monoclinic CaMnZn3 (No. 11) / ML-DFT-r2SCAN / interband ε2 (2 eV): 18
orthorhombic ZrMoGe (No. 62) / ML-DFT-r2SCAN / interband ε2 (2 eV): 23
trigonal La3Zn2Au (No. 164) / ML-DFT-r2SCAN / interband ε2 (2 eV): 20
rhombohedral Sc4PdGeTi2 (No. 166) / ML-DFT-r2SCAN / interband ε2 (2 eV): 16
monoclinic Sr2Zn2MgSn3 (No. 8) / ML-DFT-r2SCAN / interband ε2 (2 eV): 27
CaInBi4 (Cmmm) / ML-DFT-r2SCAN / interband ε2 (2 eV): 19
rhombohedral Ca3Co6RuP2 (No. 166) / ML-DFT-r2SCAN / interband ε2 (2 eV): 20
tetragonal CrNi2Ir (No. 119) / ML-DFT-r2SCAN / interband ε2 (2 eV): 35
hexagonal Zr4Mn2Ni3SnPt6 (No. 187) / ML-DFT-r2SCAN / interband ε2 (2 eV): 23
tetragonal MoIrPdAl (No. 109) / ML-DFT-r2SCAN / interband ε2 (2 eV): 27
tetragonal Hf3Cu4Sn4 (No. 121) / ML-DFT-r2SCAN / interband ε2 (2 eV): 26
triclinic La2ErTmNi8Ge8 (No. 1) / ML-DFT-r2SCAN / interband ε2 (2 eV): 15
SmPSb2 (P4/nmm) / ML-r2SCAN+rVV10 / interband ε2 (2 eV): 18
LaScIn3 (I4mm) / ML-DFT-r2SCAN / interband ε2 (2 eV): 20
hexagonal MoNb2AlB8 (No. 191) / ML-DFT-r2SCAN / interband ε2 (2 eV): 21
monoclinic VSiP (No. 12) / ML-DFT-r2SCAN / interband ε2 (2 eV): 21